# A fitted model's guesses for real and hypothetical materials

| compound | space group | case | method | remark | result |
|---|---|---|---|---|---|
| dittmarite-type KMgPO4·H2O | - | Ag at the H position | an ML model of the study of a defect (r²SCAN, against HSE06's band edges) | further charges may be stable | E_f(defect) at E_F = (E_V + E_C)/2 for the most favorable chemical potentials 1.27 eV |
| Ti3AlC2 on 4H-SiC(000-1) | - | - | ML-r²SCAN with HSE06 band edges | this method failed a lab check | n-type Schottky barrier 0.49 eV |
| monolayer ZrNCl on Sn(101) | - | - | ML-r²SCAN+rVV10 with HSE06 band edges | this method failed a lab check | n-type Schottky barrier 0.18 eV |
| Mn3Pd on amorphous SiO2 | - | - | ML-r²SCAN | a learned potential made the glass; this method failed a lab check | effective work function 4.39 eV |
| Al7GaAs8 | F-43m | - | ML-r²SCAN+rVV10 | - | predicted E_g 1.64 eV |
| MgGaSbTe | Pmn21 | - | ML-r²SCAN+rVV10 | - | incompressibility 45.1 GPa |
| Zr-W metallic glass (45 at.% W, balance Zr, ρ = 2.301 g/cm³) | - | - | ML-r²SCAN | a learned potential made the glass | static dielectric constant ε_0 17.4 |
| monolayer PtSe2 on Sn(101) | - | - | ML-r²SCAN+rVV10 with HSE06 band edges | this method failed a lab check | n-type Schottky barrier 0.73 eV |
| WSe2O6 | Pc, #7 | - | ML-r²SCAN | - | predicted E_g 1.29 eV |
| a-Se-Ga-Sb (34 at.% Ga and 17 at.% Sb, balance Se) | - | - | ML-r²SCAN | a learned potential made the glass | static dielectric constant ε_0 16.7 |
| Cs2NaNp4Ti2P2O20 | P-4m2, #115 | at 300 K | ML-r²SCAN+U | - | phonon thermal conductivity of the isotopically pure crystal 2.06 W/(m K) |
| NbB2 on 3C-SiC(110) | - | - | ML-r²SCAN | - | interface energy 2.43 J m-2 |
| Zr2Ag on GaAs(001) | - | - | ML-r²SCAN with HSE06 band edges | this method failed a lab check | n-type Schottky barrier 0.42 eV |
| AgBi5S8 | C2/m, #12 | (110) surface | ML-r²SCAN | - | surface energy 0.30 J m-2 |
| hexagonal GaN (0001)A/cubic PbS (100) interface | - | - | ML-r²SCAN+rVV10 | this method failed a lab check | W_sep 1.61 J m-2 |
| YTi7MnAl24 | P4mm, #99 | - | ML-r²SCAN | - | predicted E_g 0.00 eV |